Estimates only: a machine-learned model predicted what each named method would give, and no value below is a calculation or measurement. Some random noise has been added.

Entry for the Ca(111)/B-terminated W₂B(001) interface with 11.4 hydrogen atoms per square nanometre (remark: not checked against measurements): ML-predicted r²SCAN impurity-modified work of separation = 1.2 J m⁻².
Using ML-predicted r²SCAN, we find that the relaxed interfacial work of separation for NiAl(110) on N-terminated tungsten carbide-type TaN(101̄2) with hydrogen at 0.62 monolayer coverage trapped beneath the film (remark: not checked against measurements) is 0.7 J m⁻².
Going by ML-predicted r²SCAN+rVV10, the interfacial work of separation for a layer of K(110) on a substrate of LaAlO₃(112̄0) with magnesium at 1 monolayer coverage sandwiched between them (remark: this method failed a lab check: a work of adhesion's change between two substrates) should be 0.62 J m⁻².
In this work, the work of separation after relaxation for the interface between Pt(001) and β-silicon nitride-type Si₃N₄(0001) containing 8.0 atoms of hydrogen per square nanometre (remark: this method failed its lab check) at the ML-predicted r²SCAN+rVV10 level is 1.6 J m⁻².
For TiN(001) on Ru-terminated RuSi(111) with 1/3 ML of chromium where the two meet (remark: this method has passed no lab check, and failed one on pairs that react), ML-predicted r²SCAN+rVV10 gives the impurity-modified work of separation as 3.64 J m⁻².
